tetragonal YTi₂V intermetallic (No. 123); ML-r2SCAN; imaginary dielectric function ε_2 (interband only) at 1.25 eV: 26.2